crystal & symmetry & case & theory & result \\
\hline
ScHf$_{2}$Co & Pnma, no. 62 & - & ML-DFT-r2SCAN & G-modulus 38.5 GPa \\
NbB2 & P6/mmm & B migration by the vacancy mechanism, path: the easiest & ML-r²SCAN on a learned potential's paths & activation barrier for hopping 1.42 eV \\